Estimates, from a fitted model

Columns: ML-estimated band gap [eV]; ML-estimated Debye temperature θ_D [K]; ML-estimated melting temperature [K]; ML-estimated enthalpy of formation [eV/atom]
Li0.98Zn0.02NbO3: 3.9, 530, 1512, -2.78
AgI0.95Cl0.05 (P6_3mc): 2.7, 99, 696, -0.32
C2I2Br3N: 3.1, 110, 336, 0.27
InSb0.9P0.1 (F-43m): 0.20, 210, 823, -0.16
Ga0.8Al0.2Sb: 0.9, 280, 989, -0.24
Sb2Se1.7Te1.3: 0.38, 180, 898, -0.20
Si3GeSeO11: 5.7, 450, 1034, -2.22
GaSe3Bi: 1.3, 180, 982, -0.52
Sn0.995Ga0.005Se2: 1.2, 180, 916, -0.42
B10Cl2O17Sr3: 6.8, 500, 1365, -2.85
Be2GeO9STe: 5.0, 420, 1152, -1.96
Cs3YGa3SCl13: 4.5, 160, 731, -1.90
MnZn2O4: 2.0, 480, 1551, -1.85
TbMn1.6Cd0.4O5: 1.6, 480, 1790, -2.56
Ga1.7Co0.3O3: 3.5, 560, 1885, -2.12
BaAu(BrO3)5: 2.7, 200, 563, -0.34
YTlTe2: 1.0, 170, 1486, -1.18
Zn2Te0.9S0.1Se: 2.2, 250, 1554, -0.74
ZnIn2Se1.8Te2.2 (I-42m): 1.5, 190, 1196, -0.57
RbGaHgS3: 2.8, 180, 1009, -0.88
Ba3Sb4S9: 2.0, 200, 1074, -1.13
In2Bi3O7F: 3.0, 290, 1374, -1.61
K0.94Rb0.06BSi2O6: 7.5, 590, 1416, -2.95
Sn0.64Pt0.36O: 1.1, 300, 1481, -1.40
Zn0.93Hg0.07Te: 1.9, 210, 1396, -0.56
Ag7Hg2K6S16V3: 1.6, 190, 942, -0.76
Sr2Sn0.97O0.03S4: 2.5, 250, 1467, -1.63
NiTe0.4S1.6: 0.52, 330, 1099, -0.37
CsErMnSe3: 2.0, 170, 1516, -1.61
Cd2SbN3: 1.1, 340, 1277, 0.20
TiSb4O12: 3.6, 530, 1501, -1.83
BaCuSO (Cmcm): 1.5, 260, 1323, -1.69